- orthorhombic La₂O₃ (lanthanum oxide) in No. 56: ML-DFT-r2SCAN elastic modulus 110 GPa